Properties predicted by machine learning for materials that may not exist (not first-principles results).

Crystal; Symmetry; Functional; Remark; Result
63MgO·22ZrO2·15SiO2 glass; -; ML-r2SCAN+rVV10; a learned potential made the glass; formation energy -3.14 eV/atom
(3 0 1)-oriented CsNa3PbO4 surface; P-1; ML-r2SCAN meta-GGA; -; ionization potential 3.87 eV